Students should remember that intermetallic Mn7Pt9 has an ML-estimated formation enthalpy of -0.50 eV/atom. Students should remember that Ce2VC3 (cerium vanadium carbide) has an ML-estimated formation enthalpy of -0.56 eV/atom. Students should remember that intermetallic Li3Rh2 has an ML-estimated formation enthalpy of -0.04 eV/atom. Students should remember that La3TiBr5 (lanthanum titanium bromide) has an ML-estimated volume per atom of 30 Å³. Students should remember that GeOS has an ML-estimated elastic constant C13 of 11.6 GPa. Students should remember that RbEuSiO4 has an ML-estimated band gap of 3.36 electron volts. Students should remember that CaBr6 (calcium bromide) has an ML-estimated highest phonon frequency of 266 cm⁻¹. Students should remember that Li3VSe4 has an ML-estimated band gap of 1.82 electron volts. Students should remember that Pr3NbAs5 has an ML-estimated incompressibility of 79 GPa. Students should remember that Ge3P3Ru has an ML-estimated band gap of 1.00 electron volts. Students should remember that RbCr3O5 (space group P212121) has an ML-estimated band gap of 2.92 electron volts. Students should remember that NH4Sc(SeO4)2 [P321] has an ML-estimated formation enthalpy of -1.24 eV/atom.